Estimates, from a fitted model

Columns: ML-estimated atomic volume [Å^3]; ML-estimated Debye temperature [K]; ML-estimated highest optical phonon frequency [cm⁻¹]; ML-estimated formation enthalpy per atom [eV/atom]
Ga2CBr2 [#164] | 22.9 209 907 -0.50
LiCuAgTe2O11 [P6122] | 12.87 327 839 -0.84
YFe0.2Cr0.8O3 | 11.08 572 707 -3.12
KLiFeSbO4F | 12.92 405 828 -2.07
Ag2As2H10C4ClO7 | 11.23 237 3113 -0.59
Na8MnSO8 | 13.38 417 875 -1.93
Ba2Pd(AsO4)2 | 17.27 270 915 -2.14
Cl5H2MoO | 20.4 182 2032 -1.01
KYO2 [R-3m] | 15.93 462 470 -3.09
LiMn3AlO7 | 10.09 549 728 -2.34
KTa0.8Nb0.2O3 | 13.03 480 716 -2.91
Si4SnH8I4O2 | 21.9 149 2457 -0.55
CaTi4Pt3O12 | 10.60 495 757 -2.40
K2LiRhF6 | 13.37 373 580 -2.67
Ti2Pd2AlSb | 17.75 330 314 -0.70
Ca3Ge3Mo2O12 | 12.24 503 804 -2.48